# ML estimates for possibly hypothetical materials

| compound | space group | method | result |
|---|---|---|---|
| tin sesquiselenide | R$\bar{3}$m | ML-r²SCAN+rVV10 | transverse sound speed 1.58 km/s |
| CaCuAsAu | Fmmm | ML-r²SCAN+rVV10 | Poisson ratio 0.340 |
| V2O | I41/acd | ML-r²SCAN | cohesive energy 5.53 eV/atom |
| RbSbBrF3 | P-1 | ML-r²SCAN | hole density of states mass 6.8 m_e |